ML estimates for materials that may not exist.

| Crystal | Space group | System | Theory | Remark | Result |
|---|---|---|---|---|---|
| HfC on AlGaAs2(001) | - | - | ML-r2SCAN | - | interface energy 0.8 J/m2 |
| amorphous gallium-antimony-tellurium-selenium (29 at.% Ga, 14 at.% Sb, 35 at.% Te and 22 at.% Se) | - | - | ML-r2SCAN+D3 | a learned potential made the glass | formation energy E_f -0.3 eV per atom |
| amorphous arsenic-boron-tellurium-sulfur (26 at.% As, 27 at.% B, 23 at.% Te and 24 at.% S) | - | - | ML-r2SCAN+rVV10 | a learned potential made the glass | mass density ρm 3.9 g/cm3 |
| Mn12Ni3Sb3Ir3Au5 | C2/m | - | ML-r2SCAN | - | ħω_p 2.8 eV |
| (1 0 0)-oriented Pd9Rh4 surface | #12 | - | ML-RPBE | - | E_ads of OH (RPBE) 0.5 eV |
| (10-11)-oriented B4CoMo3O3Sc3 surface | #166 | - | ML-PBEsol | - | electron work function 3.8 eV |
| K0.5Na0.5NbO3/Ba0.5Sr0.5TiO3 on LaScO3(001) | - | - | an ML model of a dielectric-dependent hybrid+SOC | this method failed a lab check | CBO (Ba0.5Sr0.5TiO3 relative to K0.5Na0.5NbO3) 0.4 eV |
| Fe6SbSc12 | #204 | neutral Sc vacancy (V_Sc), μ_Sc at the Sc-rich limit | ML-r2SCAN | - | formation energy E_f 1.6 eV |